Properties predicted by machine learning for possibly hypothetical materials (not first-principles results):

Crystal	Functional	Free energy change per solute atom on segregation from the bulk to grain boundaries [eV]
Nb in Co at 400 K	ML-r²SCAN	-0.56